Values estimated by a neural network for materials that may not exist:

- melt-quenched amorphous AlAsTeS (atomic ratio Al:As:Te:S = 13:41:31:15): ML-HSE06 hybrid DFT (remark: a learned potential made the glass) predicted band gap excluding tail states 1.68 eV
- melt-quenched amorphous GeSiSe (atomic ratio Ge:Si:Se = 34:6:60): ML-r2SCAN+D3 (remark: a learned potential made the glass) predicted band gap excluding tail states 1.70 eV
- amorphous Sr56Ge35Al9 oxynitride with 37% N: ML-HSE06 hybrid DFT (remark: a learned potential made the glass) predicted bandgap energy with band tails included 3.07 eV
- amorphous Ga20As12Te68: ML-r2SCAN+D3 (remark: a learned potential made the glass) predicted band gap excluding tail states 1.00 eV
- melt-quenched amorphous SiAsSb (atomic ratio Si:As:Sb = 70:13:17): ML-r2SCAN+D3 (remark: a learned potential made the glass) predicted band gap excluding tail states 1.50 eV
- melt-quenched amorphous Si–Sr–Ti–Al–O (22.2 at.% Si, 7.6 at.% Sr, 3.6 at.% Ti, 2.9 at.% Al and 63.6 at.% O): ML-HSE06 hybrid DFT (remark: a learned potential made the glass) predicted bandgap energy with band tails included 4.71 eV
- melt-quenched amorphous Y–Ge–Mg–O (25 at.% Y, 8 at.% Ge, 6.8 at.% Mg and 60.2 at.% O): ML-HSE06 hybrid DFT (remark: a learned potential made the glass) predicted bandgap energy with band tails included 4.84 eV
- amorphous Y64Al22Si8Ti6 oxide: ML-r2SCAN meta-GGA (remark: a learned potential made the glass) predicted bandgap energy with band tails included 3.73 eV
- amorphous Si89Ti11 oxynitride with 28% N: ML-HSE06 hybrid DFT (remark: a learned potential made the glass) predicted bandgap energy with band tails included 3.20 eV
- amorphous Ga62Ge11Se27: ML-r2SCAN+D3 (remark: a learned potential made the glass) predicted band gap excluding tail states 1.59 eV
- melt-quenched amorphous Si–Ta–Al–O (23.8 at.% Si, 5.6 at.% Ta, 3.6 at.% Al and 67 at.% O): ML-HSE06 hybrid DFT (remark: a learned potential made the glass) predicted bandgap energy with band tails included 5.11 eV
- amorphous Si57Sr19Sc18Ti6 oxynitride with 14% N: ML-HSE06 hybrid DFT (remark: a learned potential made the glass) predicted bandgap energy with band tails included 4.17 eV